These calculated values have been blurred a little, so none is exact

C [Fd-3m], Si-Si pair (Si$_{\mathrm{C}}$–Si$_{\mathrm{C}}$) by approximate HSE06 => transition level above valence band (+1/0) 0.35 eV
zinc-blende GaP [F-43m], Cd on Ga's site next to a vacancy of P by approximate HSE06 => transition level above valence band (0/-1) 1.85 eV
wurtzite GaN [P63mc], F on N's site next to a vacancy of Ga by approximate HSE06 => transition level above valence band (+2/+1) 0.2 eV
h-BN, Be-C pair (Be$_{\mathrm{B}}$–C$_{\mathrm{N}}$) by approximate HSE06 => transition level above valence band (0/-1) 1.8 eV
4H-SiC, Ti-C pair (Ti$_{\mathrm{Si}}$–C$_{\mathrm{i}}$) by approximate HSE06 => transition level above valence band (-1/-2) 2.57 eV
α-Al$_{2}$O$_{3}$, Ga-N pair (Ga$_{\mathrm{Al}}$–N$_{\mathrm{O}}$) by approximate HSE06 => transition level above valence band (0/-1) 2.79 eV
beta-Si$_{3}$N$_{4}$, Mg-O pair (Mg$_{\mathrm{Si}}$–O$_{\mathrm{i}}$) by approximate HSE06 (remark: Mg_Si–O_i(0) can rearrange into a lower defect; Mg_Si–O_i can rearrange into a lower defect) => transition level above valence band (0/-1) 1.16 eV
wurtzite ZnO [P6$_{3}$mc], Ag-N pair (Ag$_{\mathrm{Zn}}$–N$_{\mathrm{O}}$) by approximate HSE06 => transition level above valence band (0/-1) 1.04 eV
HfO2 [Pca21], C on O's site next to Ta on Hf's site by approximate HSE06 (remark: some electrons of C_O–Ta_Hf(-5) may be the host's own; C_O–Ta_Hf(-5) may not be converged; some electrons of C_O–Ta_Hf(-7) may be the host's own; C_O–Ta_Hf(-7) may not be converged) => transition level above valence band (-5/-7) 6.33 eV
β-Ga$_{2}$O$_{3}$ [C2/m], S-Ga pair (S$_{\mathrm{O}}$–Ga$_{\mathrm{i}}$) by approximate HSE06 (remark: S_O–Ga_i(+7) may not be converged; S_O–Ga_i(+5) may not be converged) => transition level above valence band (+7/+5) 0.35 eV
wurtzite AlN [P63mc], B on Al's site next to Be on Al's site by approximate HSE06 (remark: the host may rearrange around B_Al–Be_Al(+1)) => transition level above valence band (+1/0) 0.55 eV
cubic Y2O3 [Ia-3], vacancy of O next to a vacancy of O by approximate HSE06 => transition level above valence band (+3/+2) 2.79 eV
rhombohedral LaAlO$_{3}$, Ca-vacancy pair (Ca$_{\mathrm{La}}$–V$_{\mathrm{O}}$) by approximate HSE06 => transition level above valence band (+1/0) 4.34 eV
diamond cubic Si [Fd-3m], C on Si's site next to Sb on Si's site by approximate HSE06 => transition level above valence band (+1/0) 0.98 eV
α-quartz SiO$_{2}$ [P3$_{2}$21], Ga-Sn pair (Ga$_{\mathrm{Si}}$–Sn$_{\mathrm{Si}}$) by approximate HSE06 => transition level above valence band (0/-1) 1.25 eV
zincblende CdTe, Cl-In pair (Cl$_{\mathrm{Te}}$–In$_{\mathrm{Cd}}$) by approximate HSE06 => transition level above valence band (+2/0) 1.2 eV